## amorphous titanium boron oxynitride (B/(Ti+B) = 0.43, N/(N+O) = 0.12)
ML-r2SCAN+rVV10 results
remark: a learned potential made the glass
formation energy per atom: -2.74 eV atom⁻¹

## a-Mo0.41Ti0.07B0.52
ML-DFT (r2SCAN) results
remark: a learned potential made the glass
formation energy per atom: -0.21 eV atom⁻¹

## amorphous Te-Ti-O (cation ratio Te:Ti = 73:27)
ML-r2SCAN+rVV10 results
remark: a learned potential made the glass
formation energy per atom: -1.67 eV atom⁻¹

## amorphous Cu61Bi30N9 oxide
ML-r2SCAN+rVV10 results
remark: a learned potential made the glass
formation energy per atom: -1.15 eV atom⁻¹

## a-In0.41Zn0.35W0.19Ga0.05O1.61
ML-r2SCAN+rVV10 results
remark: a learned potential made the glass
formation energy per atom: -1.87 eV atom⁻¹

## amorphous La72P19Y9 oxide
ML-r2SCAN+rVV10 results
remark: a learned potential made the glass
formation energy per atom: -3.57 eV atom⁻¹

## amorphous Sr71Zr15Ge14 oxide
ML-r2SCAN+rVV10 results
remark: a learned potential made the glass
formation energy per atom: -3.02 eV atom⁻¹

## a-Pd0.24Ge0.13Se0.52S0.11
ML-r2SCAN+rVV10 results
remark: a learned potential made the glass
formation energy per atom: -0.24 eV atom⁻¹